Estimated by a model fitted to DFT

With ML-predicted HSE06, we obtain for K on Al's site next to interstitial N in wurtzite AlN [P63mc] (remark: shallow levels aren't counted) a transition level below conduction band (+1/0) of 4.05 eV.